ML-DFT (r2SCAN) predicts that Ba₆Ca₂₁B₄Pt₆ (space group R3̄m) has a min. plasma freq. of 1.29 eV. ML-DFT (r2SCAN) predicts that Sr3Mg2Rh3V (space group P2/c) has an elastic stiffness C33 of 74 GPa.